hexagonal Ni12P7 (P-6, #174) | ML-DFT (r2SCAN) | highest spin moment in any atom-centred sphere: 0.32 μ_B
rhombohedral La3Ir2PdPt6 (R-3m, #166) | ML-DFT (r2SCAN) | highest spin moment in any atom-centred sphere: 0.31 μ_B